Output of a DFT surrogate

In7SiSb3TeSe6 [R-3m] | ML-r2SCAN+rVV10 | estimated band gap 0.26 eV